Compound	Functional	Remark	Valence band offset ΔE_v (positive if lower in the second layer) [eV]
CdTe/ZnMgTe (Zn fraction 0.3125), coherently strained to (001)-oriented ZnTe	ML-HSE06+SOC	this method failed a lab check	0.59
ZnCdTe (Zn fraction 0.0625)/CdMgTe (Cd fraction 0.875), coherently strained to (001)-oriented CdTe	ML-HSE06+SOC	this method failed a lab check	0.08
Al0.25Ga0.75As0.9375P0.0625/AlP on GaAs(001)	ML-HSE06+SOC	this method failed a lab check	0.76
GeSn (Sn fraction 0.125)/SiGe (Ge fraction 0.25), coherently strained to (001)-oriented Ge	ML-HSE06+SOC	this method failed a lab check	0.66
In0.4375Al0.5625As0.75P0.25/MgS0.8125Se0.1875 on MgS(001)	ML-HSE06+SOC	this method failed a lab check	2.10
InP0.125Sb0.875/In0.4375Al0.5625As0.125Sb0.875 on GaSb(001)	ML-HSE06+SOC	this method failed a lab check	0.37
GaSb/InAlAs (In fraction 0.25), coherently strained to (001)-oriented GaSb	ML-HSE06+SOC	this method failed a lab check	0.74
In0.25Ga0.75As0.6875Sb0.3125/InGaP (In fraction 0.9375), coherently strained to (110)-oriented InP	ML-HSE06+SOC	this method failed a lab check	0.76